Surrogate-model predictions

{"compound": "cubic LaPd₃(110) on hexagonal V₂AlC(101̄0)", "method": "ML-r2SCAN+rVV10", "separation work [J/m2]": 2.86}
{"compound": "I4/mcm Co2B(110) on P21/m Pt6Si5(001)", "method": "ML-r2SCAN+rVV10", "separation work [J/m2]": 4.73}
{"compound": "trigonal Ti₂O(011̄1) on tetragonal TiAl(101)", "method": "ML-r2SCAN+rVV10", "separation work [J/m2]": 3.19}
{"compound": "hcp Lu(101̄0) on orthorhombic BaAg₂(011)", "method": "ML-r2SCAN+rVV10", "separation work [J/m2]": 1.62}
{"compound": "Fm-3m Cu(100) on Pnma Ni2Si(001)", "method": "ML-r2SCAN+rVV10", "separation work [J/m2]": 3.58}
{"compound": "P213 CoSi(110) on Fd-3m Si(110)", "method": "ML-r2SCAN+rVV10", "remark": "this method failed a lab check: work of separation", "separation work [J/m2]": 2.44}
{"compound": "hexagonal V₂AlC(0001) on cubic InAs(110)", "method": "ML-r2SCAN+rVV10", "remark": "this method failed a lab check: work of separation", "separation work [J/m2]": 2.79}
{"compound": "CuZn(110) on a B-ended aluminium diboride-structured TiB₂(0001) substrate", "method": "ML-r2SCAN+rVV10", "remark": "this method has passed no lab check, and failed one on pairs that react", "ideal work of separation (W_sep) [J/m2]": 3.68}
{"compound": "rhombohedral Zr₃O(101̄1) on hexagonal NbAu₂(112̄0)", "method": "ML-r2SCAN+rVV10", "separation work [J/m2]": 3.62}
{"compound": "antiperovskite Ti₃InN(111) on B2 HoMg(110)", "method": "ML-r2SCAN+rVV10", "separation work [J/m2]": 2.72}
{"compound": "hexagonal Ni₃N(101̄1) on hexagonal Co(101̄1)", "method": "ML-r2SCAN+rVV10", "separation work [J/m2]": 4}
{"compound": "hexagonal Ti₂GaC(0001) on SiO₂(001) [P4₁2₁2]", "method": "ML-r2SCAN+rVV10", "remark": "this method failed a lab check: work of separation", "separation work [J/m2]": 3.09}
{"compound": "cubic Fe(110) on hexagonal CdSe(0001)A", "method": "ML-r2SCAN+rVV10", "remark": "this method failed a lab check: work of separation", "separation work [J/m2]": 1.64}
{"compound": "rhombohedral NiS(022̄1) on zinc-blende ZnTe(110)", "method": "ML-r2SCAN+rVV10", "remark": "this method failed a lab check: work of separation", "separation work [J/m2]": 0.51}
{"compound": "hexagonal Sr(101̄0) on cubic TiC(100)", "method": "ML-r2SCAN+rVV10", "separation work [J/m2]": 1.51}
{"compound": "tetragonal WSi₂(101) on tetragonal BaNb₄O₆(001)", "method": "ML-r2SCAN+rVV10", "separation work [J/m2]": 1.57}